compound, symmetry, system, theory, remark, result
junction between β-(InxGa1−x)2O3 (x = 0.25) and β-Al0.75In0.5Ga0.75O3 (substrate: β-Ga2O3(001)), -, -, an ML model of a dielectric-dependent hybrid + spin-orbit coupling, this method failed a lab check, VBO (β-In0.5Ga1.5O3 − β-Al0.75In0.5Ga0.75O3) 0.0 eV
GdIn31O48, P2, at 300 K, ML-r2SCAN meta-GGA, -, κL (isotopically pure) 9 W/m·K
Hf4AlC2, Cmcm, (010) surface, ML-r2SCAN meta-GGA, -, surface energy γ 2.3 J/m2
V-Cr-Ru-Ir compound VCrRuIr, "Pmmm, orthorhombic", -, ML-r2SCAN meta-GGA, -, formation enthalpy -0.3 eV per atom
Mg (0001)/lithium niobate-structured LiTaO3 (11−20), -, -, ML-r²SCAN+rVV10 with HSE06 band edges, -, n-type Schottky barrier height 0.6 eV
HgAl2SiSb4, "I-4, tetragonal", -, ML-r2SCAN meta-GGA, -, estimated band gap Eg 0.8 eV
LiAsSeO6, "P-31c, trigonal", -, ML-r2SCAN meta-GGA, -, "isotropic average of the lattice thermal conductivity tensor at 300 K without isotopic disorder (phonon Boltzmann equation, r2SCAN meta-GGA) 11 W/m·K"
amorphous S43Ga22Se24Te11, -, -, ML-HSE06 hybrid DFT, a learned potential made the glass, estimated bandgap without tail states 1.7 eV
"C78H22 glass (at.%, density 2.401 g/cm³)", -, -, ML-r²SCAN+rVV10, a learned potential made the glass, elastic modulus 338 GPa
monolayer WSSe (Se side down) on RuAl(110), -, -, ML-r²SCAN+rVV10, -, unrelaxed work of separation W_sep 1.1 J/m2
Ge51As19Se30 glass, -, -, ML-HSE06 hybrid DFT, a learned potential made the glass, estimated bandgap without tail states 1.6 eV
Nb4WCr2Si, I4/mcm, -, ML-r2SCAN meta-GGA, -, bulk elastic modulus 213 GPa